Q: What does ML-r2SCAN+rVV10 with HSE06 band edges give for a LaTaO4(100)/OsAs2(010) junction?
A: The band offset VBM(LaTaO4) − VBM(OsAs2) is -2.47 eV.